Estimated by a model fitted to DFT

Formula & Theory & Remark & Ideal work of separation (W$_{sep}$) [J/m²] \\
\hline
Fm-3m ZrN(100) on Pnma HfSi(210) & ML-estimated r2SCAN+rVV10 & - & 1.73 \\
orthorhombic Co$_{2}$Si(101)/bcc Mo(100) & ML-estimated r2SCAN+rVV10 & - & 4.86 \\
Pn-3m Cu2O(111) on R-3m RbSmO2(0001) & ML-estimated r2SCAN+rVV10 & - & 0.52 \\
Pnma NaMgF3(010) on F-43m GaP(100) & ML-estimated r2SCAN+rVV10 & - & 0.81 \\
orthorhombic W$_{2}$C(010)/fcc Ni(111) & ML-estimated r2SCAN+rVV10 & - & 4.63 \\
WC-type MoP(10$\bar{1}$0)/hexagonal GaN(10$\bar{1}$0) & ML-estimated r2SCAN+rVV10 & this method failed a lab check: work of separation & 1.85 \\
Fm-3m LaTe(100) on Fm-3m ScN(100) & ML-estimated r2SCAN+rVV10 & this method failed a lab check: work of separation & 0.83 \\
cubic YH$_{2}$(110)/hexagonal TiB$_{2}$(10$\bar{1}$1) & ML-estimated r2SCAN+rVV10 & - & 1.89 \\
hexagonal NdGa$_{2}$(10$\bar{1}$1)/hexagonal Re(10$\bar{1}$1) & ML-estimated r2SCAN+rVV10 & - & 3.68 \\
cubic Ge(110)/β-BaCu$_{4}$S$_{3}$(011) & ML-estimated r2SCAN+rVV10 & - & 1.13 \\
orthorhombic Mo$_{2}$C(111)/rock-salt KI(100) & ML-estimated r2SCAN+rVV10 & this method failed a lab check: work of separation & 0.75 \\
hexagonal YB$_{2}$(10$\bar{1}$1)/cubic Ca(110) & ML-estimated r2SCAN+rVV10 & - & 1.72 \\